At the ML-r2SCAN with HSE06's shift level, non-crystalline HfO2-BaO-SiO2 (21 mol% BaO and 8 mol% SiO2, balance HfO2) (remark: a learned potential made the glass; this method failed a lab check) shows a predicted Tauc bandgap Eg of 5.6 eV. According to ML-DFT-r2SCAN, Cr4CoCuS8 in F-43m has a plasma frequency of 1.3 eV.